Surrogate-model predictions

1. ZnSiAs2(110) [I-42d]/MoO3(100) [Pnma] interface: surrogate r²SCAN+rVV10 work of separation per unit area 0.69 J m-2
2. Rh(100) [Fm-3m]/Hf2Si(001) [I4/mcm] interface: surrogate r²SCAN+rVV10 work of separation per unit area 5.87 J m-2